Estimates, from a fitted model

# ML-estimated band gap [electronvolts]; ML-estimated enthalpy of formation from the elements [eV/atom]; ML-estimated Debye temperature [kelvin]; ML-estimated volume modulus [GPa]; ML-estimated total thermal conductivity [W/(m K)]
Ag4Rb2Se3 | 1.04 -0.60 159 33.7 0.39
ScGaZn0.95Co0.05O4 | 4.29 -2.8 562 183 8
SrZnSnSe4 | 2.13 -1.1 204 32.1 0.8
CuGaS3Tl | 1.66 -0.60 242 46.7 0.9
As2Mo0.9S0.1O7 | 2.88 -1.5 320 35.5 2.4
CsTl0.63Rb0.27Cl3 | 3.14 -1.6 126 12.6 0.54
Zr4H19Cs19Hg7N4Se19 | 2.07 -0.8 134 17.6 0.43
Na2PrErSe2S2 | 3.11 -2.0 264 44.4 2.0